For the model, Na2AgBi gets an ML-estimated volume per atom of 26.9 Å³.
The ML-estimated thermal conductivity of Li4 Pb1 Se3 lies near 2.7 W/mK.
Ni2.7Hf0.3O4 displays an ML-estimated band gap of 1.60 electronvolts.
RT ML-estimated Debye temperature θ_D of Ir2 Mn4 O1 (Fd-3m): 292 K
RbPCO is known to have a room-temperature ML-estimated Debye characteristic temperature of 97.9 kelvins.
In0.71Ga1.29HgSe4 datasheet
ML-estimated bandgap (typ.): 1.81 electron volts
A: YNb0.2Ta0.8O4 [C2/c] has an ML-estimated polycrystalline bulk modulus of 177 GPa.
Yes — the room-temperature ML-estimated volume per atom of Fe9B0.4Pt0.6 is 12.1 Å³.
The ML-estimated thermal conductivity of Fe12 P7 Sc2 at room temperature is 3.7 W/(m K).
Using As1 F10 I1? Its ML-estimated energy of formation is -1.80 eV/atom.
The ML-estimated rigidity shown by MgZnF4 (Cmmm) is 43.6 gigapascals.
Na1 O7 Sb1 Se2 features an ML-estimated thermal conductivity k of 2.3 W/(m K).
By comparison, the ML-estimated longitudinal sound velocity of Cd1 Sb2 Sr2 is 3400 m/s.
In Pt1 Si3 Yb1, ML-estimated θ_D is 466 K.
The ML-estimated refraction index of ReS2.1O0.9 is roughly 3.46.
Room-temperature ML-estimated bulk modulus K of NH4As4O6Cl: 24.8 GPa